# Surrogate-model predictions for possibly hypothetical materials (not first-principles results)

According to ML-HSE06, ThPdF6 (space group R-3m) has an estimated E_gap of 4.15 eV.
According to ML-HSE06, SnGe2S3 (space group P21/m) has an estimated E_gap of 0.93 eV.
At the ML-HSE06+D3 level, Ag2ZnSnSeS3 (space group Cm) shows an estimated E_gap of 1.20 eV.
At the ML-HSE06 level, Sr3CaNb2O9 (space group I41/amd) shows an estimated E_gap of 3.96 eV.
According to ML-HSE06, K2RbPaTe4 (space group P2/m) has an estimated E_gap of 1.55 eV.
At the ML-HSE06 level, Sc3AgGeS7 (space group P63) shows an estimated E_gap of 2.48 eV.
According to ML-HSE06, Hf3AuAs (space group Cmcm) has an estimated E_gap of 0.00 eV.
At the ML model of an optimally tuned hybrid with spin-orbit coupling level, Cs2Ag2SeS (space group P21/m) shows an estimated E_gap of 3.45 eV.